Source of all values: a machine-learned model estimating the named method's output, not calculations or measurements. Some random noise has been added.

Checked the surrogate r2SCAN separation energy per unit area (after relaxation, impurity kept on the side that minimizes the energy) for the K(110)/MgO(110) interface after the addition of 2.67 ML of boron (remark: not checked against measurements) and got 1.00 J m-2.
In this work, the relaxed film-substrate work of separation for the Bi(0001)/LaScO₃(010) interface after the addition of 6.9 carbon atoms per square nanometre (remark: this method failed a lab check: a work of adhesion's change between two substrates) at the surrogate r2SCAN+rVV10 level is 0.35 J m-2.
Going by surrogate r2SCAN+rVV10, the relaxed interfacial work of separation for RuAl(110) on SrHfO₃(001) with boron at a coverage of 1/4 ML trapped beneath the film (remark: this method failed a lab check: a work of adhesion's change between two substrates) should be 1.9 J m-2.
Our surrogate r2SCAN+rVV10 estimate of the relaxed adhesion energy (work per area to split the interface, minimized over which surface keeps the impurity) for the Cu(111)/ZrO2-terminated BaZrO₃(001) junction incorporating zirconium at an areal density of 10.4 nm^-2 (remark: this method failed a lab check: a work of adhesion's change between two substrates) is 2.4 J m-2.
If you need the work of separation after relaxation for Sn(100) on α-cristobalite-type SiO₂(111) with 1.9 atoms/nm² of fluorine between them (remark: this method failed a lab check: a work of adhesion's change between two substrates), surrogate r2SCAN+rVV10 gives about 0.44 J m-2.
Property: impurity-modified work of separation; system: an overlayer of Al(111) on B-terminated VB₂(0001) with 11.4 boron atoms per square nanometre at the buried interface (remark: not checked against measurements); surrogate r2SCAN value: 1.6 J m-2.
In the surrogate r2SCAN description of Mo(110)/N-terminated Ta₂N(112̄1) with chlorine at an areal density of 4.9 nm^-2 between film and substrate (remark: not checked against measurements), the relaxed separation work is 0.03 J m-2.
We consider the Rh(111)/Pt-terminated PtCoO₂(0001) stack with a sheet density of 1.3e15 fluorine atoms per cm² between the layers (remark: this method has passed no lab check, and failed one on pairs that react), for which the surrogate r2SCAN+rVV10 relaxed separation energy per unit area is 2.65 J m-2.
Checked the surrogate r2SCAN separation energy per unit area (after relaxation, impurity kept on the side that minimizes the energy) for Nb(110) on YB-terminated YB₂(112̄1) with 3.1 atoms of nitrogen per square nanometre between them (remark: not checked against measurements) and got 3.04 J m-2.
The predicted relaxed separation work for the Mo(110)/Si-terminated CoSi(111) stack with hydrogen at a dose of 1.1e15 cm^-2 between the layers (remark: not checked against measurements), using surrogate r2SCAN, is 2.4 J m-2.
We report the surrogate r2SCAN+rVV10 relaxed separation energy per unit area for the Ni(111)/Ta-terminated ε-TaN-type TaN(0001) junction incorporating carbon at a dose of 2.9e14 cm^-2 (remark: this method has passed no lab check, and failed one on pairs that react) as 5.5 J m-2.
